Calculated results with some random noise added

- monoclinic hafnia, Sn-N pair (Sn(Hf)–N(i)): approximate HSE06 (remark: N_i can rearrange into a lower defect) E_bind (neutral pair from neutral constituents, positive if bound) 0.59 eV